AuCa2Cr [Fm-3m] / ML-DFT (r2SCAN) / R(550 nm) 56.6 %
Be3PV3 [Cmcm] / ML-DFT (r2SCAN) / R(550 nm) 52.2 %
Cs3GeIn2Si [Imm2] / ML-DFT (r2SCAN) / R(550 nm) 40.2 %
Tc2Ru3Zn2 [C2/m] / ML-DFT (r2SCAN) / R(550 nm) 64.8 %
Ag3Ba3Be3Ni3Zn2 [I-4m2] / ML-DFT (r2SCAN) / R(550 nm) 56.0 %
Ga2RhPtIn4 [Amm2] / ML-DFT (r2SCAN) / R(550 nm) 58.3 %
AlCuNiV [P4mm] / ML-DFT (r2SCAN) / R(550 nm) 52.0 %
Ti3Al2 [P-4] / ML-DFT (r2SCAN) / R(550 nm) 51.9 %
Au3Ca3Pd2 [Cmcm] / ML-DFT (r2SCAN) / R(550 nm) 49.8 %
TlY5Te4 [I4/m] / ML-DFT (r2SCAN) / R(550 nm) 34.7 %
PtSSe2Y4 [P2/m] / ML-DFT (r2SCAN) / R(550 nm) 24.8 %
Al2PtY [Cmcm] / ML-DFT (r2SCAN) / R(550 nm) 54.5 %
Cr4MoSc [F-43m] / ML-DFT (r2SCAN) / R(550 nm) 67.5 %
In2RbSc4 [I4/mcm] / ML-DFT (r2SCAN) / R(550 nm) 44.3 %
AuCuSc [Cmcm] / ML-DFT (r2SCAN) / R(550 nm) 47.6 %
Hg5TeSe4 [I-4m2] / ML-DFT (r2SCAN) / R(550 nm) 33.9 %
CuGaIn [P-62m] / ML-DFT (r2SCAN) / R(550 nm) 81.9 %
Ag3Al4Ga2Sn [P-4m2] / ML-DFT (r2SCAN) / R(550 nm) 73.7 %
Na5Pb [C2/m] / ML-DFT (r2SCAN) / R(550 nm) 60.7 %
Pt3Si4TiY2 [P-4m2] / ML-DFT (r2SCAN) / R(550 nm) 50.2 %
YPd2In3 [Immm] / ML-DFT (r2SCAN) / R(550 nm) 60.7 %
BaCoGaIrNi [P-3m1] / ML-DFT (r2SCAN) / R(550 nm) 50.5 %
Al2LiTb [Immm] / ML-DFT (r2SCAN) / R(550 nm) 55.4 %
Tb5Ga2Bi2 [Cmce] / ML-DFT (r2SCAN) / R(550 nm) 40.6 %